Learned estimates of DFT results for materials that may not exist (not calculations)

When CuCl<sub>2</sub> [I-43m, cubic] is calculated with ML-PBE0 (remark: without LO-TO splitting), the highest-frequency Γ mode without LO–TO splitting is 311 cm-1.
We ran ML-HSE06 on Tl2CeU2Se6 [C2/m] and found that its estimated E<sub>g</sub> is 0.40 eV.
When a film of a-N<sub>0.9</sub>Si<sub>0.1</sub>O<sub>2.45</sub> on GaSb is calculated with ML-r2SCAN with hybrid band edges (remark: a learned potential made the glass; this method failed a lab check), the CBO (N<sub>0.9</sub>Si<sub>0.1</sub>O<sub>2.45</sub> relative to GaSb) is 2.42 eV.
When the Ca<sub>Ba</sub> defect in BaWO<sub>4</sub> [I4<sub>1</sub>/a, tetragonal] (under the most favorable growth conditions for the defect) is calculated with ML-r2SCAN with HSE06 band edges (remark: further charges may be stable), the formation energy ΔE<sub>f</sub> with the Fermi level at the center of the bandgap is 0.31 eV.